Estimates, from a fitted model

Columns: ML-estimated volume modulus [GPa]; ML-estimated thermal conductivity k [W/(m K)]; ML-estimated formation enthalpy [eV/atom]
thulium magnesium arsenide (TmMg₉As₇) is 55, 2.7, -0.8
scandium zirconium fluoride (Sc₀.₉₃Zr₀.₃F₃.₀₇) (Pm3̄m) is 75, 3.3, -3.9
CBr is 12.1, 2.7, 0.10
Hf₂Sn₀.₉₂Si₀.₀₈C is 167, 29, -0.8
tantalum molybdenum carbide (Ta₀.₉Mo₀.₁C₀.₉₈) is 344, 32, -0.68
Nb2Co4Se9 is 42.5, 1.9, -0.61
potassium zirconium zinc fluoride (K₂ZrZn₃F₁₂) is 52, 1.7, -3.2
Zr₂CO is 216, 37, -2.1
CSe is 6.6, 6.1, 0.64
ZrAlFe is 126, 9, -0.45
zinc oxide (Zn₂O) is 79, 8, -1.0
magnesium bromate is 21.3, 2.2, -0.62
ZrC₀.₅₇₆Si₀.₃₈₄ is 168, 26, -1.0
strontium lithium fluoride (SrLiF₃) is 79, 3.5, -3.8
strontium silicide (Sr₃Si) is 21.8, 0.9, -0.31
NbC0.08N0.98 is 308, 41, -1.1
samarium nitride (SmN₄) is 72, 4.9, -0.31
Fe₁.₇Ni₀.₃SiO₄ is 144, 2.7, -2.2
cobalt silicide (Co₆Si) is 196, 31, -0.17
manganese rhodium silicide (MnRhSi) is 146, 10, -0.64
NdFeAsO₀.₈F₀.₂ is 97, 2.7, -1.9
EuPt is 80, 14, -1.0
OsSiY is 142, 11, -0.73
LaP₂Rh₂ is 140, 12, -1.2